Estimates, from a fitted model

For each compound: ML-estimated band gap [eV]; ML-estimated enthalpy of formation [eV/atom]; ML-estimated polycrystalline Young's modulus [gigapascals]; ML-estimated Debye temperature [K]; ML-estimated melting point [K]
Cd3HfI6O19S is 4.1 -1.1 46 215 906
Cd0.64Zn0.36S is 2.7 -0.9 60 252 1582
BaCa2O8V2 is 3.6 -3.1 100 403 1862
O7RuSZn2 is 2.5 -1.6 100 380 1224
GaMg2RbTe4 is 1.9 -0.9 28 164 1097
V1.97P0.03O5 is 2.2 -2.3 100 452 986
Tl2.06Cd1.02Ge0.57Si0.41Se3.88S0.12 (I-4, no. 82) is 1.8 -0.49 29 143 887
Sn0.1Ge0.9Se is 1.1 -0.29 42 213 786
F14SSn2 is 6.6 -2.3 22 208 377
B12Ca4Li2O23 (P2_1/c, no. 14) is 6.9 -2.9 100 564 1277
ClErNi3O8S2 (Pmmn, no. 59) is 3.5 -1.8 100 396 1472
OS2Ta is 1.2 -1.5 90 250 1400
Fe2O3Pr2S2 is 1.7 -2.3 130 331 1846
La2Ga0.2475Al0.0825SbS5 is 1.9 -1.7 64 258 1411
Cl3Cu4P2 is 2.0 -0.51 51 242 774
O7Tc2Y2 is 1.3 -2.8 230 527 2126